Task: estimate the ML-r²SCAN result for orthorhombic SrPdPt2 in Cmcm.
Answer: bulk resistivity at room temperature 27.8 μΩ-cm

Task: estimate the ML-r2SCAN with HSE06 band edges result for V on Ti's site in PbTiO3 in I4/m (remark: further charges may be stable).
Answer: ε(+/0) − Ev 2.08 eV

Task: estimate the ML-r2SCAN+rVV10 result for monoclinic C14H6F8Si in C2/c.
Answer: bulk modulus 13.7 GPa

Task: estimate the ML-r2SCAN+rVV10 with HSE06 band edges result for rhombohedral KLaTe2 (01-12) contacted by fcc platinum (110) (remark: this method failed a lab check).
Answer: electron Schottky barrier 1.10 eV

Task: estimate the ML-r²SCAN result for the triclinic Y4Al3In9Pd2 (20-1) surface in P-1.
Answer: surface energy σ 0.91 J m-2

Q: What does ML-r2SCAN+rVV10 give for monoclinic Cs8H2Br4ClF in P2_1/m?
A: The CBM effective mass is 0.69 m0.

Task: estimate the ML-r2SCAN with HSE06's shift result for amorphous silicon aluminum calcium oxide (Al/(Si+Al+Ca) = 0.33, Ca/(Si+Al+Ca) = 0.07) (remark: a learned potential made the glass; this method failed a lab check).
Answer: estimated Tauc gap 6.65 eV

Q: What does ML-r2SCAN+rVV10 give for rhombohedral CsK4AgSb2 in R-3m?
A: The effective mass of holes is 2.09 m0.

Q: What does ML-r²SCAN give for tetragonal LiMgNi2Al3 in I4mm?
A: The estimated band gap Eg is 0.00 eV.

Q: What does ML-r²SCAN give for the (001) surface of SnWO4 in P-1?
A: The surface energy σ is 0.21 J m-2.

Task: estimate the ML-r2SCAN with HSE06 band edges result for a Cu-on-In antisite defect (Cu_In) in monoclinic Cu2CdIn2S5 in Cm (remark: further charges may be stable).
Answer: ε(0/−) − Ev 0.17 eV

Q: What does ML-r²SCAN give for amorphous Ni-Ti-B alloy (31 at.% Ti and 9 at.% B, balance Ni) (remark: a learned potential made the glass)?
A: The formation energy E_f is -0.31 eV atom⁻¹.

Task: estimate the ML-r2SCAN with HSE06's shift result for amorphous Hf84Te16 oxide (remark: a learned potential made the glass; this method failed a lab check).
Answer: estimated Tauc gap 4.36 eV

Q: What does ML-r²SCAN give for rhombohedral GeNb3(PO4)6 in R3?
A: The formation enthalpy is -2.51 eV atom⁻¹.

Task: estimate the ML-r2SCAN+rVV10 result for orthorhombic CaMnHf2Se6 in P2_12_12_1.
Answer: CBM effective mass 0.90 m0

Task: estimate the ML-r2SCAN+rVV10 result for chalcopyrite CuBS2 (101) deposited on cubic calcium telluride (100) (remark: this method failed a lab check).
Answer: interfacial work of separation 0.71 J m-2